Estimated by a model fitted to DFT

Fm-3m Au(110) on Cmcm TiSi2(021) / ML-estimated r2SCAN+rVV10 / ideal work of separation 2.59 J/m²
ScRh3 (111) [Pm-3m]/InSe (0001) [P-6m2] stack / ML-estimated r2SCAN+rVV10 (remark: this method failed a lab check: work of separation) / ideal work of separation 1.24 J/m²
Ir(111) on Sc2Si2O7(110) (thortveitite structure) / ML-estimated r2SCAN+rVV10 (remark: this method failed a lab check: a work of adhesion's change between two substrates) / ideal work of separation 0.96 J/m²
TiGa3 (001) [I4/mmm]/SrCuAs (10-10) [P63/mmc] stack / ML-estimated r2SCAN+rVV10 (remark: this method failed a lab check: work of separation) / ideal work of separation 1.61 J/m²
Zr (10-10) [P63/mmc]/V3Ge (100) [Pm-3n] stack / ML-estimated r2SCAN+rVV10 / ideal work of separation 4 J/m²
AlTi4N3 (0001) [P63/mmc]/ThSe (100) [Fm-3m] stack / ML-estimated r2SCAN+rVV10 / ideal work of separation 2.36 J/m²
Rh (111) bonded to YB-terminated YB2 (11−21) (aluminium diboride type) / ML-estimated r2SCAN+rVV10 (remark: this method has passed no lab check, and failed one on pairs that react) / ideal work of separation 4.77 J/m²
WN (10-10) [P-6m2]/KO (110) [Cmce] stack / ML-estimated r2SCAN+rVV10 (remark: this method failed a lab check: work of separation) / ideal work of separation 0.67 J/m²
Ni (111) [Fm-3m]/RbH (100) [Fm-3m] stack / ML-estimated r2SCAN+rVV10 (remark: this method failed a lab check: work of separation) / ideal work of separation 1.27 J/m²
AlInAs2 (001) [P-4m2] [zincblende (100)]/ZnFe2O4 (100) [Fd-3m] stack / ML-estimated r2SCAN+rVV10 / ideal work of separation 1.68 J/m²
Ti2GaN (0001) [P63/mmc]/V3B4 (001) [Immm] stack / ML-estimated r2SCAN+rVV10 / ideal work of separation 4.79 J/m²
Pm-3m Ti3AlN(111) on P63/mmc MoS2(0001) / ML-estimated r2SCAN+rVV10 (remark: this method failed a lab check: work of separation) / ideal work of separation 1.54 J/m²